{"formula": "KNa2AcBi2Se6", "sg": "C2/m", "case": "Eu on Bi's site, in the growth that favours it most", "xc": "ML-r²SCAN+rVV10 with HSE06 band edges", "remark": "further charges may be stable", "defect formation energy with E_F halfway between the VBM and CBM [eV]": 0.14}
{"formula": "gallium phosphide/aluminum arsenide interface, pseudomorphic on GaAs(001)", "xc": "ML-HSE06 + spin-orbit coupling", "remark": "this method failed a lab check", "hole barrier from GaP into AlAs [eV]": 0.30}
{"formula": "orthorhombic Al2O3 (alumina)", "sg": "Pbcn, orthorhombic", "case": "beryllium on the aluminum site", "xc": "ML-r²SCAN with HSE06 band edges", "remark": "further charges may be stable", "(+1/0) charge transition level above the VBM [eV]": 1.13}
{"formula": "RbCsNb2Te2O12", "sg": "P312", "case": "neutral O vacancy, O-rich", "xc": "ML-HSE06", "E_form [eV]": 2.01}
{"formula": "rhombohedral K2Na2HgP2", "sg": "R-3m, rhombohedral", "xc": "ML-HSE06", "predicted energy gap [eV]": 1.62}
{"formula": "(21-34) rhombohedral Co10Si2Ge3 surface", "sg": "R-3, rhombohedral", "xc": "ML-RPBE", "E_ads(C) from RPBE [eV]": 1.73}
{"formula": "cubic ScFeB6O12", "sg": "I23, cubic", "xc": "ML-r²SCAN+U", "G [GPa]": 38.3}
{"formula": "a-SiO2/(Ho,Zr)O_x/a-HfO2 (interlayer with Ho:Zr = 50:50 and 10.9×10¹⁴ cations cm⁻²)", "xc": "ML-r2SCAN", "remark": "a learned potential made the glass; this method failed a lab check; the HfO2 is largely crystalline", "V_t shift [V]": -0.209}
{"formula": "tetragonal Ba4Sb2O(001) covered by tetragonal CuAu(101)", "xc": "ML-r²SCAN+rVV10 with HSE06 band edges", "remark": "this method failed a lab check", "φ_Bn [eV]": 0.26}
{"formula": "triclinic W2Si3O12", "sg": "P1, triclinic", "xc": "ML-HSE06", "predicted energy gap [eV]": 4.13}
{"formula": "B1 magnesium oxide (100) covered by A15 Nb3Te(111)", "xc": "ML-r²SCAN+rVV10 with HSE06 band edges", "remark": "this method failed a lab check", "φ_Bn [eV]": 2.34}
{"formula": "tetragonal LiGaSe2 (lithium gallium selenide)", "sg": "I-42d, tetragonal", "case": "neutral lithium vacancy, Li-rich limit", "xc": "ML-r2SCAN", "E_form [eV]": 3.36}
{"formula": "Sr17Si14.9Al8.5O59.6 glass", "xc": "ML-HSE06", "remark": "a learned potential made the glass", "predicted band gap including tail states [eV]": 5.26}
{"formula": "orthorhombic Hg2BeS3", "sg": "Imm2, orthorhombic", "xc": "ML-r2SCAN", "enthalpy of formation [eV atom⁻¹]": -0.51}
{"formula": "rhombohedral bismuth telluride (0001) covered by α-W(110)", "xc": "ML-r²SCAN+rVV10 with HSE06 band edges", "remark": "this method failed a lab check", "φ_Bn [eV]": -0.64}
{"formula": "interface between crystalline PdRe and silica", "xc": "ML-r2SCAN", "remark": "a learned potential made the glass", "unrelaxed W_sep [J m-2]": 0.77}